Crystal, Space group, Case, Functional, Remark, Result
ScAu2Ga, Fm-3m, -, ML-r2SCAN, -, intrinsic resistivity at 300 K 37.3 uOhm cm
MoO3(100) (Pnma) on a Sr2PdO3(001) (Immm) substrate, -, -, ML-r2SCAN+rVV10 with HSE06 band edges, -, band offset VBM(MoO3) − VBM(Sr2PdO3) -1.89 eV
CuAu(101) on TiO2-ended BaTiO3(001) (cubic perovskite structure), -, -, ML-r2SCAN+rVV10, this method failed a lab check, interfacial cleavage energy 1.11 J m-2
Ge3Si13, P1, Al_{Ge}, ML-r2SCAN with HSE06 band edges, further charges may be stable, E(-/0) - E_VBM 0.02 eV
PbMgTeO6, P-31c, -, "ML-HSE06, on the structure from r2SCAN", -, ε_∞ 4.10
Cs2YMg3MoPt2Cl18, P-1, -, ML-r2SCAN+U+rVV10, -, hole effective mass 10.7 m₀
PbCdF6, R-3, -, ML-r2SCAN, -, shear modulus 13.6 GPa
Sb36As29S35 glass, -, -, ML-r2SCAN+rVV10, a learned potential made the glass, energy of formation -0.04 eV atom⁻¹
amorphous SiO2/HfO2 stack with an oxide layer whose cations are 75% tantalum and 25% dysprosium, -, -, ML-r2SCAN, a learned potential made the glass; this method failed a lab check; the HfO2 is largely crystalline, Vth change -0.148 V
La8Os5Cu, I-4, -, ML-r2SCAN, -, plasma frequency ω_p 1.81 eV
Ar(111) (Fm-3m) on an AgScSe2(10-12) (P-3m1) substrate, -, -, ML-r2SCAN+rVV10 with HSE06 band edges, -, band offset VBM(Ar) − VBM(AgScSe2) -5.90 eV
amorphous Hf73Al21W6 oxide, -, -, ML-r2SCAN, a learned potential made the glass, zero-frequency dielectric constant 16.6
Li2YAl2TlSe7, P-1, -, ML-r2SCAN+rVV10, -, electron effective mass m* 0.55 m₀
Na6Zn6SbO4(AsO4)5, P1, -, ML-r2SCAN, -, estimated E_gap 3.06 eV
Re4Te8Os2W3Se4, P-1, "Hf on Te's site, in the growth that favours it most", ML-r2SCAN+rVV10 with HSE06 band edges, further charges may be stable, midgap formation energy 3.69 eV
TlAgMg2F6, Fm-3m, for T = 300 K, ML-r2SCAN, -, isotopically pure lattice thermal conductivity 1.87 W/m-K
RaSiTe3, Pnma, (001) facet, ML-r2SCAN, -, VBM depth below vacuum 4.78 eV
CsTa3O6, Cm, -, ML-r2SCAN, -, bulk elastic modulus 91 GPa
NbRh3 contact to H-terminated diamond(001), -, -, ML-r2SCAN with HSE06 band edges, this method failed a lab check, n-type Schottky barrier 4.54 eV
CaLa2Te3, P-3m1, -, ML-r2SCAN, -, intrinsic resistivity at 300 K 52 uOhm cm
"interface of In0.5625Ga0.4375As0.875P0.125 with GaSb0.75P0.25, coherently strained to (110)-oriented ZnSe", -, -, ML-HSE06+SOC, this method failed a lab check, band offset VBM(In0.5625Ga0.4375As0.875P0.125) − VBM(GaP0.25Sb0.75) -0.66 eV
Al with Fe in solid solution (750 K), -, -, ML-r2SCAN, -, grain boundary segregation free energy -0.35 eV
MgS(100) (Fm-3m) covered by ZrIr3(100) (Pm-3m), -, -, ML-r2SCAN+rVV10, this method failed a lab check, work of separation (WoS) 2.00 J m-2
ZrTaN2, P63/mmc, -, ML-r2SCAN, -, plasma frequency ω_p 5.02 eV